V5O2 [C2/c] was studied in ML-r²SCAN, where its intrinsic resistivity at 300 K equals 87 μΩ·cm.
Within ML-GGA-PBEsol, CeMg2Si2-type BaPd2As2 is found to have an intrinsic resistivity at 300 K of 25.3 μΩ·cm.